Machine-learning estimates, not calculations

At the ML-estimated r2SCAN+rVV10 level, Fd3̄m MgCu₂(111) covered by P4/nmm HfSiS(001) shows a work of separation of 1.2 J/m².
According to ML-estimated r2SCAN+rVV10, Pm-3m YPt3(100) on P4/nmm AgLaOS(001) (remark: this method failed a lab check: work of separation) has a work of separation of 2.28 J/m².